These calculated values have been blurred a little, so none is exact.

The VBO (MoSSe relative to MoTe2) for monolayer MoTe2 stacked on monolayer MoSSe (remark: this method failed a lab check: barrier for holes), according to approximate r2SCAN+rVV10 with HSE06 band edges, is -0.3 eV.
For reference, the approximate r2SCAN+rVV10 work of adhesion W_adh for rigid separation for the 1L-SnS/W (111) interface (remark: the sheet didn't stay whole) is about 3.87 J/m2.
For N on O's site next to N on O's site in Cu2O (Pn-3m), the approximate HSE06 pairing energy (energy released on pairing) for neutral pair from neutral constituents is 0.53 eV.
What does approximate HSE06 give for the metastable transition level ε(+/0) measured down from the CBM of Cu-site Mg paired with Cu-site Mg (Mg_Cu–Mg_Cu) in cuprite Cu2O (remark: the host may rearrange around Mg_Cu–Mg_Cu(0))? 1.3 eV.
The short answer is that the approximate HSE06 pairing energy (energy released on pairing) for E_F at the VBM for O-site F paired with Sn-site Zn (F_O–Zn_Sn) in cassiterite (SnO2) (remark: the host may rearrange around Zn_Sn(+2)) is 0.52 eV.
Question: For Hf-site Sc paired with Hf-site Si (Sc_Hf–Si_Hf) in ferroelectric orthorhombic HfO2, what is the pairing energy (energy released on pairing) for neutral pair from neutral constituents in approximate HSE06? Answer: about 0.8 eV.
Note on W-vacancy-assisted migration of W-site Pt in W: E_b(sol–vac) (attraction positive) with approximate r2SCAN is 0.84 eV.
For a system consisting of O-site C paired with Hf-site Mg (C_O–Mg_Hf) in ordered Hf0.5Zr0.5O2 (Pc, no. 7, chemically ordered alloy), the approximate PBE0 transition level ε(-/2-) measured from the VBM is about 4.04 eV.
Note on Pb solute in Ir at 750 K: lowest site segregation energy ΔE_seg with approximate r2SCAN is -1.62 eV.
Approximate PBE0 pairing energy (energy released on pairing) for Li_Al′′ + S_N• -> (Li_Al–S_N)′ for Li on Al's site next to S on N's site in wurtzite AlN (P63mc): 2.34 eV.
Modelling GaSb/In0.9375Ga0.0625As0.6875Sb0.3125 (substrate: GaSb(001)) (remark: a layer has next to no gap) with approximate HSE06 + SOC, one finds that the CBO (In0.9375Ga0.0625As0.6875Sb0.3125 relative to GaSb) is -1.09 eV.
As for He hopping between interstitial positions in wurtzite BeO (net charge 0), the three-dimensional diffusion barrier (upper limit) with approximate r2SCAN comes out at about 2.0 eV.
Approximate HSE06 + SOC | the Ga_Si defect coordinated to 1 Ti and 4 Si at site 1 in plane 1 of Si/a-Ti0.50Si0.50 junction sample 23 | change in electron barrier height (ΔΦ_B,n) | about 0.1 eV
The approximate HSE06 functional places the transition level ε(-/2-) measured from the VBM for B on Si's site next to Be on Si's site in 4H-SiC (P63mc) at 1.47 eV.
For the activation energy for diffusion for Ta-vacancy-assisted migration of Ta-site Nb in bcc Ta, the approximate r2SCAN value is 3.7 eV.
Question: For the Sn_Si defect coordinated to 2 Ti and 5 Si at site 1 in plane 1 of Si/a-Ti0.62Si0.38 junction sample 2, what is the segregation energy relative to the bulk in approximate r2SCAN (VASP, relaxed)? Answer: about 0.0 eV.
At the approximate r2SCAN level, the solute segregation energy ΔE_seg referenced to a bulk-like site in Ge for the Ge/Si(110) heterostructure with an interfacial Ge or Si atom replaced by Zn (0.8×10¹⁴ cm⁻²) is about 0.10 eV.
